Task: estimate the ML-r2SCAN meta-GGA result for SnGa₃Sr₈Ge₁₂ (space group No. 10).
Answer: visible light transmittance of a 10 nm film 27.6 %

Q: What does ML-r2SCAN+rVV10 give for Ba₆P₂NSe (space group No. 14)?
A: The visible light transmittance of a 10 nm film is 59.0 %.

Task: estimate the ML-r2SCAN meta-GGA result for Zr2Zn12Si7 (space group P-3).
Answer: visible light transmittance of a 10 nm film 12.5 %

Q: What does ML-r2SCAN meta-GGA give for ScZr5N6 (space group C2/m)?
A: The visible light transmittance of a 10 nm film is 73.1 %.

Task: estimate the ML-r2SCAN meta-GGA result for IrZrLa (space group No. 139).
Answer: visible light transmittance of a 10 nm film 27.9 %

Q: What does ML-r2SCAN meta-GGA give for In₆Sr₃Ba₂ (space group No. 8)?
A: The visible light transmittance of a 10 nm film is 27.4 %.

Task: estimate the ML-r2SCAN meta-GGA result for Ga₄Sr₂Si₇P (space group No. 36).
Answer: visible light transmittance of a 10 nm film 26.0 %

Task: estimate the ML-r2SCAN meta-GGA result for SnPdAs (space group No. 14).
Answer: visible light transmittance of a 10 nm film 15.4 %

Q: What does ML-r2SCAN meta-GGA give for BiGa₂Al₉ (space group No. 123)?
A: The visible light transmittance of a 10 nm film is 8.26 %.

Q: What does ML-r2SCAN meta-GGA give for ZnPd₂LaSr (space group No. 119)?
A: The visible light transmittance of a 10 nm film is 36.9 %.

Task: estimate the ML-r2SCAN meta-GGA result for Sc2Ru5Ge (space group Fmm2).
Answer: visible light transmittance of a 10 nm film 14.7 %

Q: What does ML-r2SCAN meta-GGA give for ScCa₃Ge₂As₆ (space group No. 12)?
A: The visible light transmittance of a 10 nm film is 34.7 %.

Q: What does ML-r2SCAN meta-GGA give for Sc₄Ca₂Sb₃O₂ (space group No. 139)?
A: The visible light transmittance of a 10 nm film is 60.1 %.

Task: estimate the ML-r2SCAN meta-GGA result for SrMgIn2 (space group Cmcm).
Answer: visible light transmittance of a 10 nm film 20.3 %

Q: What does ML-r2SCAN meta-GGA give for TiZr₃Ca₄C₃N₃ (space group No. 123)?
A: The visible light transmittance of a 10 nm film is 51.4 %.

Task: estimate the ML-r2SCAN meta-GGA result for Ag₇O₁₁C (space group No. 42).
Answer: visible light transmittance of a 10 nm film 54.9 %

Q: What does ML-r2SCAN meta-GGA give for Ga₂Al₂Sr₄Si₃Ge₄ (space group No. 111)?
A: The visible light transmittance of a 10 nm film is 22.7 %.

Q: What does ML-r2SCAN meta-GGA give for Ga3Ni4 (space group I4/mmm)?
A: The visible light transmittance of a 10 nm film is 36.7 %.

Task: estimate the ML-r2SCAN meta-GGA result for Mg₇Y₄Ti₄ (space group No. 139).
Answer: visible light transmittance of a 10 nm film 24.6 %

Task: estimate the ML-r2SCAN meta-GGA result for PtCeAs (space group No. 62).
Answer: visible light transmittance of a 10 nm film 26.0 %

Task: estimate the ML-r2SCAN meta-GGA result for ZnAu₂Ag₃ (space group No. 65).
Answer: visible light transmittance of a 10 nm film 49.7 %

Q: What does ML-r2SCAN meta-GGA give for V2MoTc (space group Fm-3m)?
A: The visible light transmittance of a 10 nm film is 13.3 %.

Q: What does ML-r2SCAN meta-GGA give for Ni2PdGe4 (space group R-3m)?
A: The visible light transmittance of a 10 nm film is 22.5 %.

Task: estimate the ML-r2SCAN meta-GGA result for NiPtZn3Si (space group F-43m).
Answer: visible light transmittance of a 10 nm film 22.7 %

Task: estimate the ML-r2SCAN meta-GGA result for Sr2In3Ge (space group Cm).
Answer: visible light transmittance of a 10 nm film 18.4 %

Q: What does ML-r2SCAN meta-GGA give for Rh₄Nb₃Fe (space group No. 139)?
A: The visible light transmittance of a 10 nm film is 12.4 %.

Q: What does ML-r2SCAN meta-GGA give for Ga₃Ni₂Ti₃ (space group No. 189)?
A: The visible light transmittance of a 10 nm film is 19.9 %.

Task: estimate the ML-r2SCAN meta-GGA result for In₃Cu₂₅Ge₇Rh (space group No. 71).
Answer: visible light transmittance of a 10 nm film 23.9 %

Q: What does ML-r2SCAN meta-GGA give for Pt₄RhLa₂Ge₃ (space group No. 115)?
A: The visible light transmittance of a 10 nm film is 30.3 %.

Q: What does ML-r2SCAN meta-GGA give for Sc₃Mn₂La (space group No. 191)?
A: The visible light transmittance of a 10 nm film is 28.6 %.

Q: What does ML-r2SCAN meta-GGA give for CaPdP (space group I41md)?
A: The visible light transmittance of a 10 nm film is 38.6 %.

Q: What does ML-r2SCAN meta-GGA give for BiInZn₆Ba₂ (space group No. 12)?
A: The visible light transmittance of a 10 nm film is 21.9 %.